ML-HSE06 gives Ba2CaO2F2 (space group I4/mmm) a predicted electronic band gap of 4.32 eV. ML-HSE06 gives trigonal AcAuAsH (space group P3m1) a predicted electronic band gap of 0.34 eV. ML-HSE06 gives tetracalcium phosphate (Ca4O(PO4)2) a predicted electronic band gap of 6.23 eV. ML-HSE06 gives RuPdTe6 (space group C2/m) a predicted electronic band gap of 0.00 eV. an ML model of an optimally tuned hybrid with spin-orbit coupling gives monoclinic Y2V6ZnO12 (space group P2_1/m) a predicted electronic band gap of 1.60 eV. ML-HSE06 gives monoclinic V2Mn3O8 (space group C2/m) a predicted electronic band gap of 2.66 eV. ML-HSE06 predicts that monoclinic CrAm2TaO6 (space group C2/m) has a predicted electronic band gap of 0.21 eV. ML-HSE06 gives trigonal CeZrTe4 (space group P-3) a predicted electronic band gap of 0.39 eV. ML-HSE06 predicts that trigonal BeZn2Si8P2 (space group P-3m1) has a predicted electronic band gap of 0.68 eV. ML-G0W0 with spin-orbit coupling predicts that monoclinic Ca2GeP2 (space group P2_1/c) has a predicted electronic band gap of 1.19 eV. an ML model of an optimally tuned hybrid with spin-orbit coupling gives monoclinic Be3Sb2S8 (space group C2) a predicted electronic band gap of 2.53 eV. an ML model of an optimally tuned hybrid predicts that Ba2TiO4 (space group P-31m) has a predicted electronic band gap of 6.45 eV. ML-DD-RSH-CAM with spin-orbit coupling predicts that monoclinic RbTl2LaS3 (space group P2_1/m) has a predicted electronic band gap of 2.53 eV. ML-HSE06 gives KBa2P5O15 (space group Pc) a predicted electronic band gap of 7.24 eV. ML-HSE06 gives monoclinic Ag8SnGe3Se4S8 (space group Cm) a predicted electronic band gap of 1.40 eV. ML-HSE06 gives InV(PO4)2 (space group C2/m) a predicted electronic band gap of 3.31 eV.